Estimates, from a fitted model

# ML-estimated band-gap energy [eV]; ML-estimated Debye temperature [K]
Mn0.37Mg0.63TiO3 = 2.37, 617
Ho1 Pd1 Sb1 = 0.21, 269
Mg2As0.38P1.62O7 = 7.05, 654
orthorhombic Ba2 Ca1 O3 (Immm, No. 71) = 4.65, 342
Br4 Cu1 Rb2 = 1.68, 125
Ba2Cu2GeS5 = 2.39, 284
CsZr0.29W1.71O6 = 3.45, 282
EuSn2Ge4Ir4 = 0.31, 254
Na5Li6(YO2)11 = 6.10, 500
Tl4.8K1.2TeI4 = 1.97, 95.9
Ti3Si5O16 = 3.88, 684
SrV1.3P0.7PbO7 = 2.97, 330
Ba3 Te4 = 1.22, 156
Ba3 Dy2 S16 Sb4 = 2.11, 223
Bi3 H4 In3 S11 = 1.80, 200
K0.2Cs0.8GaS3 = 2.86, 189